Machine-learning estimates, not calculations

hexagonal PbI₂(0001) deposited on cubic KMgH₃(110) by ML-estimated r2SCAN+rVV10 -> ideal work of separation (W_sep) 0.19 J m⁻²